Estimated by a model fitted to DFT

compound, theory, remark, result
P63/mmc Re(0001) on R-3c Zr3O(0001), ML-r2SCAN+rVV10, -, interface separation energy 5.03 J m-2
BaPdS2 (110) with an AlB2-type YSi2 (11-20) overlayer, ML-r2SCAN+rVV10, this method failed a lab check: work of separation, interface separation energy 0.64 J m-2
Fm-3m NbC(100) on P63/mmc Nb2GaC(0001), ML-r2SCAN+rVV10, -, interface separation energy 4.11 J m-2
BaCu4S3 (010) with a La2O2Se (0001) overlayer, ML-r2SCAN+rVV10, -, interface separation energy 0.44 J m-2
TeO2 (101) with a Ni3C (01-12) overlayer, ML-r2SCAN+rVV10, this method failed a lab check: work of separation, interface separation energy 1.74 J m-2
ScF3 (100) with a NaBr (100) overlayer, ML-r2SCAN+rVV10, -, interface separation energy 0.45 J m-2
Fm-3m HfB12(100) on P4/mmm K2PdCl4(001), ML-r2SCAN+rVV10, this method failed a lab check: work of separation, interface separation energy 0.26 J m-2
GaAs (110) with a Sc2C (0001) overlayer, ML-r2SCAN+rVV10, this method failed a lab check: work of separation, interface separation energy 2.39 J m-2
CoGe (100) with a V3B2 (100) overlayer, ML-r2SCAN+rVV10, -, interface separation energy 4.42 J m-2
NiSi (001) with a Ni (100) overlayer, ML-r2SCAN+rVV10, -, interface separation energy 4.31 J m-2
Ru (0001) deposited on N-terminated Ta2N (−12−11), ML-r2SCAN+rVV10, "this method has passed no lab check, and failed one on pairs that react", work of interfacial separation per unit area 4.46 J m-2
MgNb2O6 (110) with a Pa (101) overlayer, ML-r2SCAN+rVV10, this method failed a lab check: work of separation, interface separation energy 3.52 J m-2
Zr (10-10) with a Li (100) overlayer, ML-r2SCAN+rVV10, -, interface separation energy 1.75 J m-2
Pnnm RuSb2(010) on P-3m1 CaMg2Sb2(0001), ML-r2SCAN+rVV10, -, interface separation energy 0.63 J m-2
ZrSiSe (001) with a tetragonal MoO2 (100) overlayer, ML-r2SCAN+rVV10, -, interface separation energy 0.29 J m-2
Fm-3m YP(100) on P6/mmm YCu5(10-10), ML-r2SCAN+rVV10, -, interface separation energy 1.59 J m-2
Pm-3n V3Sn(111) on Im-3m Mo(111), ML-r2SCAN+rVV10, -, interface separation energy 5.03 J m-2
MgI2 (0001) with a Sc2O2S (0001) overlayer, ML-r2SCAN+rVV10, -, interface separation energy 0.23 J m-2
Sc (0001) deposited on Ti-terminated Ti2AlN (0001), ML-r2SCAN+rVV10, "this method has passed no lab check, and failed one on pairs that react", work of interfacial separation per unit area 3.6 J m-2
Ga2AsP (112) [zincblende (110)] with a SrTl (110) overlayer, ML-r2SCAN+rVV10, this method failed a lab check: work of separation, interface separation energy 1.34 J m-2
Si (100) with a Bi2Se3O10 (100) overlayer, ML-r2SCAN+rVV10, -, interface separation energy 2.46 J m-2
GaSb (110) with a LaYO3 (100) overlayer, ML-r2SCAN+rVV10, -, interface separation energy 1.29 J m-2
Os (0001) deposited on baddeleyite-type ZrO2 (001), ML-r2SCAN+rVV10, this method failed a lab check: a work of adhesion's change between two substrates, work of interfacial separation per unit area 1.66 J m-2
Tb (0001) with a ScB2 (10-11) overlayer, ML-r2SCAN+rVV10, -, interface separation energy 2.89 J m-2